Machine-learning estimates, not calculations

estimated r²SCAN+rVV10 gives a film of Cr(100) (Im-3m) on TiO2(100) (P4_2/mnm) (remark: this method failed a lab check: work of separation) a work of separation of 1.8 J/m².
estimated r²SCAN+rVV10 predicts that I4/mcm Pt3Ge(112) on Fd-3m MgAl2O4(110) (remark: this method failed a lab check: work of separation) has a work of separation of 1.3 J/m².